formula & space group & method & F$_{vib}$ including zero-point energy at 50 K [meV per atom] \\
\hline
Sr$_{4}$Hf$_{5}$Mg$_{6}$O$_{20}$ & P1 & ML-r²SCAN & 62.5 \\
RaCa$_{3}$Sb$_{2}$O & I4mm & ML-r2SCAN+rVV10 & 28.2 \\
La2B4SeS & Amm2 & ML-r2SCAN+rVV10 & 69.2 \\
Cs$_{3}$Tl$_{2}$Cl$_{9}$ & P$\bar{3}$m1 & ML-r2SCAN+rVV10 & 19.6 \\
CaMgIn & Pnma & ML-r²SCAN & 24.9 \\
Ag$_{18}$SnBiCl$_{15}$F$_{8}$ & Cm & ML-r²SCAN & 21.6 \\
TlFeSe$_{2}$ & C2/m & ML-r2SCAN+rVV10 & 20.4 \\
HfSb$_{3}$TePt & P1 & ML-r²SCAN & 20.4 \\
Ba2CaC6O6N6 & R-3 & ML-r²SCAN & 119.8 \\
Ti$_{4}$Sn$_{9}$Pt$_{3}$O$_{32}$ & Amm2 & ML-r2SCAN+U & 72.5 \\
Ca$_{2}$Pt$_{2}$Zr & C2/c & ML-r²SCAN & 23.1 \\
Ca5Si2P6 & Pbam & ML-r²SCAN & 42.8 \\